Rough figures, taken from calculations and perturbed at random

approximate HSE06 predicts that a complex of As on the Si site and a S atom occupying an O site in α-quartz SiO2 has a E(0/-1) − E_VBM of 3.78 eV. approximate HSE06 gives Ga in place of one Sb atom next to the Sb vacancy in zinc-blende GaSb (space group F-43m) (remark: Ga_Sb–v_Sb(-3) can rearrange into a lower defect; the host may rearrange around Ga_Sb–v_Sb(-3); Ga_Sb–v_Sb can rearrange into a lower defect) a E(-1/-3) − E_VBM of 1.09 eV.